Y3TiH3 (Immm) was studied in ML-r2SCAN+rVV10, where its formation enthalpy equals -0.39 eV/atom.